Task: estimate the ML-r²SCAN+rVV10 result for the (100) surface plane of La₃RhTe₃ (lanthanum rhodium telluride) (space group I4₁32).
Answer: surface formation energy 0.71 J m-2

Task: estimate the ML-r2SCAN result for the (010) surface of Hf5AlCa2 (space group Immm).
Answer: surface formation energy 1.17 J m-2

Q: What does ML-r2SCAN give for the (202̄1) surface plane of V₂SnS (vanadium tin sulfide) (space group P6₃/mmc)?
A: The surface formation energy is 1.07 J m-2.

Q: What does ML-r2SCAN give for the (221) surface of V4FeNi5 (space group P4/mmm)?
A: The surface formation energy is 2.62 J m-2.